Estimates, from a fitted model

# ML-estimated Young's modulus [gigapascals]; ML-estimated formation enthalpy [eV/atom]
GaZn3: 100 -0.06
Ag2C2O5: 33 -1.02
NdCr3GeO8: 210 -2.60
AuCoMg: 120 -0.22
Hf0.3Nb0.7B2: 547 -0.84
PrCu2Si0.1B1.9: 170 -0.32
Fe3.32Ge0.68N0.95: 180 -0.10
Fe1.81Ge2.19N0.86: 200 -0.15
Li2Sb3 [I4/mmm, #139]: 43 -0.35
CaSr2RuO5: 140 -2.59